Estimates for ideal, clean interfaces

1. Ru (10-10) [P63/mmc] on top of NdPt2 (100) [Fd-3m]: ML-predicted r²SCAN+rVV10 work of separation 3.97 J/m²
2. ZrB2 (0001) [P6/mmm] on top of Sb (0001) [R-3m]: ML-predicted r²SCAN+rVV10 work of separation 2 J/m²
3. LaRh2 (100) [Fd-3m] on top of IrO2 (100) [P42/mnm]: ML-predicted r²SCAN+rVV10 work of separation 4.35 J/m²
4. Ti5Si3 (10-10) [P63/mcm] on top of TaON (100) [P21/c]: ML-predicted r²SCAN+rVV10 (remark: this method failed a lab check: work of separation) work of separation 2.96 J/m²